Crystal	Symmetry	System	Functional	Remark	Formation energy with Fermi level in mid gap [eV]
SnCu2BaS4	No. 40	vacant S site (Vac_S), in the growth that favours it most	ML-r2SCAN+rVV10 with HSE06 band edges	further charges may be stable	1.01
InLaO3	No. 62	Sn incorporated on the In sublattice (Sn_In), in the growth that favours it most	ML-r2SCAN with HSE06 band edges	further charges may be stable	-0.69